Rough figures, taken from calculations and perturbed at random

Within approximate DFT-r2SCAN, Mg diffusing interstitially in monoclinic hafnia in P21/c (doubly positive) is found to have an E_m in the (-1 0 2) plane of 2.6 eV.